Estimated by a model fitted to DFT

{"compound": "Fm-3m CrN(100) on I-42d CuGaSe2(101)", "method": "ML-estimated r²SCAN+rVV10", "work of separation [J/m²]": 1.1}
{"compound": "La₂Zr₂O₇(110) covered by YbIn(110)", "method": "ML-estimated r²SCAN+rVV10", "remark": "this method failed a lab check: work of separation", "work of separation [J/m²]": 1.1}
{"compound": "Hf(10-10) covered by YB₄(001)", "method": "ML-estimated r²SCAN+rVV10", "work of separation [J/m²]": 5.4}
{"compound": "AlNbO₄(001) covered by CuInS₂(101)", "method": "ML-estimated r²SCAN+rVV10", "work of separation [J/m²]": 0.3}
{"compound": "Ga(010) bonded to Mo₂C(110)", "method": "ML-estimated r²SCAN+rVV10", "remark": "this method has passed no lab check, and failed one on pairs that react", "work of separation [J/m²]": 3.4}
{"compound": "Cr₂AlC(10-10) covered by CoGa(110)", "method": "ML-estimated r²SCAN+rVV10", "work of separation [J/m²]": 2.5}
{"compound": "Sb(0001) bonded to La-terminated La₂SiO₅(010)", "method": "ML-estimated r²SCAN+rVV10", "remark": "this method failed a lab check: a work of adhesion's change between two substrates", "work of separation [J/m²]": 0.4}
{"compound": "LaGa₂(10-12) covered by cubic TaN(100)", "method": "ML-estimated r²SCAN+rVV10", "work of separation [J/m²]": 1.7}
{"compound": "TaGe₂(10-10) covered by Ni₃Si(110)", "method": "ML-estimated r²SCAN+rVV10", "work of separation [J/m²]": 4.4}
{"compound": "Pd(111) bonded to NbSi₂(0001)", "method": "ML-estimated r²SCAN+rVV10", "remark": "this method has passed no lab check, and failed one on pairs that react", "work of separation [J/m²]": 4.3}
{"compound": "Fd-3m Ge(110) on R-3m KYS2(0001)", "method": "ML-estimated r²SCAN+rVV10", "work of separation [J/m²]": 0.2}
{"compound": "Pa-3 PdAs2(110) on R-3m CuInO2(11-20)", "method": "ML-estimated r²SCAN+rVV10", "remark": "this method failed a lab check: work of separation", "work of separation [J/m²]": 1.2}
{"compound": "Cu₂MgSiS₄(010) covered by Hf(10-10)", "method": "ML-estimated r²SCAN+rVV10", "remark": "this method failed a lab check: work of separation", "work of separation [J/m²]": 2}
{"compound": "NbAs₂(20-1) covered by Pd₃S(001)", "method": "ML-estimated r²SCAN+rVV10", "work of separation [J/m²]": 2.4}
{"compound": "SiC(110) [F-43m] covered by Co₂MnSi(110)", "method": "ML-estimated r²SCAN+rVV10", "remark": "this method failed a lab check: work of separation", "work of separation [J/m²]": 3.2}
{"compound": "Re(0001) bonded to polar orthorhombic hafnia-structured ZrO₂(110)", "method": "ML-estimated r²SCAN+rVV10", "remark": "this method failed a lab check: a work of adhesion's change between two substrates", "work of separation [J/m²]": 1.9}
{"compound": "AlP(100) covered by SrO₂(001)", "method": "ML-estimated r²SCAN+rVV10", "work of separation [J/m²]": 1.5}
{"compound": "P63/mmc NiSb(10-11) on Fm-3m Ir2P(100)", "method": "ML-estimated r²SCAN+rVV10", "work of separation [J/m²]": 4.1}
{"compound": "Li(100) covered by TiGa₃(001)", "method": "ML-estimated r²SCAN+rVV10", "work of separation [J/m²]": 2.1}
{"compound": "PdHg(101) covered by TiAl₃(112)", "method": "ML-estimated r²SCAN+rVV10", "work of separation [J/m²]": 2.7}
{"compound": "LiGa(110) covered by YZn(111)", "method": "ML-estimated r²SCAN+rVV10", "work of separation [J/m²]": 1.9}
{"compound": "TiN(001) bonded to Mo₂C(101)", "method": "ML-estimated r²SCAN+rVV10", "remark": "this method has passed no lab check, and failed one on pairs that react", "work of separation [J/m²]": 3.2}
{"compound": "Ti₃AlC(100) covered by TaSi₂(0001)", "method": "ML-estimated r²SCAN+rVV10", "work of separation [J/m²]": 4.1}
{"compound": "KrF₂(112) covered by Cu₂CdGeSe₄(001)", "method": "ML-estimated r²SCAN+rVV10", "work of separation [J/m²]": 0.6}